Surrogate-model predictions

Compound	Theory	Remark	Work of separation [J m⁻²]
Ru(10-10)/RuSe2(100) stack	surrogate r2SCAN+rVV10	this method failed a lab check: work of separation	2.8
LaZn5(11-21)/TiC(100) stack	surrogate r2SCAN+rVV10	-	2.2
Fd-3m Bi2Ru2O7(111) on Imm2 Cu2SnTe3(101)	surrogate r2SCAN+rVV10	-	1.2
YSe(100)/wurtzite CuI(10-10) stack	surrogate r2SCAN+rVV10	this method failed a lab check: work of separation	0.5
R-3 Pd20Te7(01-12) on P21/c NdS2(100)	surrogate r2SCAN+rVV10	this method failed a lab check: work of separation	1.2
P63/mmc CrSb(10-10) on P-3m1 La2O2Se(01-11)	surrogate r2SCAN+rVV10	this method failed a lab check: work of separation	0.6
Au(110)/Sr2GeSe4(100) stack	surrogate r2SCAN+rVV10	this method failed a lab check: work of separation	0.9
K(110) coating on valentinite-type Sb2O3(100)	surrogate r2SCAN+rVV10	this method failed a lab check: a work of adhesion's change between two substrates	0.5
Hf2Te(001)/SrGa4O7(110) stack	surrogate r2SCAN+rVV10	this method failed a lab check: work of separation	1.5
Ta2Te3(20-1)/Ni3B(010) stack	surrogate r2SCAN+rVV10	-	1.8
Pnnm RuSb2(101) on Fm-3m Li3Sb(100)	surrogate r2SCAN+rVV10	-	1.5
Ta2C(0001)/Ga2AsP(100) [zincblende (110)] stack	surrogate r2SCAN+rVV10	this method failed a lab check: work of separation	3.2
GaP(110)/Rb2S(111) stack	surrogate r2SCAN+rVV10	-	0.3
Pt2Ge(10-10)/SiO2(110) (I-42d) stack	surrogate r2SCAN+rVV10	this method failed a lab check: work of separation	1.5
Fm-3m Co2MnGe(110) on Pm-3m ScPd3(111)	surrogate r2SCAN+rVV10	-	3.6
P63/mmc NbSe2(0001) on I4/mmm TiH2(112)	surrogate r2SCAN+rVV10	-	1.8
Nb(100)/PbClF(001) stack	surrogate r2SCAN+rVV10	this method failed a lab check: work of separation	1.4
P-1 Nb2Se9(001) on Fdd2 Sr3As4(110)	surrogate r2SCAN+rVV10	-	0.7
SrPd2(100)/LiCl(100) stack	surrogate r2SCAN+rVV10	this method failed a lab check: work of separation	0.5
V3B2(110)/MoB(001) stack	surrogate r2SCAN+rVV10	-	6
Bi(01-12)/MoC(11-20) stack	surrogate r2SCAN+rVV10	-	2
V6C5(0001)/Os(0001) stack	surrogate r2SCAN+rVV10	-	5.8
P63/mmc Os(0001) on Cmcm SrSn(001)	surrogate r2SCAN+rVV10	-	2.3
Ag(001) coating on anti-anatase-type Mo2N(101)	surrogate r2SCAN+rVV10	this method has passed no lab check, and failed one on pairs that react	2.1
Pbcn CaNb2O6(100) on P63mc ZnO(11-20)	surrogate r2SCAN+rVV10	-	1.3
hexagonal ZnS(10-10)/Tm2O2S(0001) stack	surrogate r2SCAN+rVV10	-	0.8
SiO2(100) (I-42d)/GaAsO4(01-12) stack	surrogate r2SCAN+rVV10	-	2.2
Zr5Al3C(0001)/SrCl2(111) stack	surrogate r2SCAN+rVV10	this method failed a lab check: work of separation	0.8
4H SiC(0001)A/Cu2O(111) stack	surrogate r2SCAN+rVV10	-	2.8
Cs(110)/TiC(100) stack	surrogate r2SCAN+rVV10	-	0.6
Cs2O(10-14)/K2Se(110) stack	surrogate r2SCAN+rVV10	-	0.4
AgYTe2(001)/Ba2ZnBi2(010) stack	surrogate r2SCAN+rVV10	-	0.7